Estimates, from a fitted model

For each compound: ML-estimated bandgap [electron-volts]; ML-estimated volume per atom [Å^3]
GaP4Se8 | 1.9, 26
Cd0.77Hg0.23Se | 0.9, 28
Bi0.46Sb1.54Se2.59S0.41 | 1.0, 27
As3LiPbS6 | 1.9, 23
ZnTe0.01O0.99 | 3.1, 12.1
F2O9Sn4Sr2 | 3.8, 13.4
CdSe0.82Te0.18 | 1.5, 29
Gd2.37Sc1.63S6 | 1.9, 21
HgS0.98O0.02 | 1.8, 24
CaLa2O4 | 5.2, 15.8
Ag3In3S20Sc9 | 1.9, 21
B0.6Nd1.4O3 | 5.1, 13.7
O0.08S0.92 | 2.7, 25
Ag3S3Tl | 1.3, 22
Ca3GaN3 | 1.8, 16.2
NaGa0.37In0.63Te2 | 1.4, 30